Machine-learning estimates, not calculations

* YZn(100) [Pm-3m]/MgAu(110) [Pm-3m] junction: ML-estimated r2SCAN+rVV10 work of separation 2.31 J/m^2